About these data: all values are estimated by a machine-learned model of the named method and are neither calculated nor measured. Some random noise has been added.

Within surrogate HSE06, the association energy for neutral pair from neutral constituents (energy released on pairing) for Zn on Si's site next to interstitial H in α-quartz SiO2 (P3221) comes to about 6.41 eV.
In the surrogate r2SCAN description of the Pd interstitial at the interface of TaSi2 (CrSi2 type) on Ge(111) (remark: an idealized interface), the solute segregation energy (energy with the dopant at its preferred interface site less that with it in the semiconductor) is -2.30 eV.
Estimated dopant segregation energy (best interface site relative to the semiconductor interior, negative if the interface is preferred) for the Zn interstitial in the interfacial region of a-Zr0.9Y0.1O1.95/Si(001) (remark: an idealized interface; a learned potential made the glass) (surrogate r2SCAN): -0.6 eV.
The surrogate HSE06 functional places the binding energy E<sub>b</sub> (isolated defects minus complex) for neutral pair from neutral constituents for interstitial Nb paired with interstitial Mo in zinc telluride (ZnTe) (F-43m) at about 2.4 eV.
In the case of a substitutional Mg atom at the interface of Si(001) with an overlayer of Hf2Cu (remark: an idealized interface), the dopant segregation energy from surrogate r2SCAN is -2.9 eV.
Modelling one As atom in place of a host Ge atom where Pd2Si (Fe2P type) meets Ge(111) (remark: an idealized interface) with surrogate r2SCAN, one finds that the dopant segregation energy (best interface site relative to the semiconductor interior, negative if the interface is preferred) is about -1.05 eV.
With surrogate HSE06, the binding energy of the complex for neutral defects (positive = bound) for N on Te's site next to Pd on Zn's site in ZnTe (F-43m) is 1.1 eV.
Density functional theory with surrogate HSE06 puts the binding energy of the complex (neutral defects, isolated defects minus complex) for C substituting for O complexed with Zr substituting for Y in cubic Y2O3 (Ia-3, no. 206) at 3.7 eV.
